* KAgP2O6 (space group P21/c): ML-r²SCANh static εr 6.09
* Hf (space group P63/mmc), dilute solid solution of rhodium: ML-r²SCAN solution enthalpy referenced to the pure solute element -0.20 eV
* triclinic La2O9W2, zirconium-for-lanthanum substitution: ML-HSE (remark: further charges may be stable) (+/0) charge transition level above the VBM 3.72 eV
* glassy S-Sb-Ga-Ge (29 at.% Sb, 12 at.% Ga and 9 at.% Ge, balance S): ML-r²SCAN+D3 (remark: a learned potential made the glass) form. energy -0.30 eV per atom
* Al2GeMn (space group Fm-3m), (111) facet: ML-r²SCAN work function Φ 4.36 eV
* K2NiCl6 (space group Fm-3m): ML-r²SCAN+U+rVV10 average electron effective mass 0.68 m_0
* InGaAs2(110) contacted by Ta3B4: ML-r²SCAN interfacial energy per unit area (γ_int) 1.70 J m⁻²
* Ru5Y6Zn (space group Cmmm), (100) facet: ML-RPBE N adsorption energy (RPBE) -1.56 eV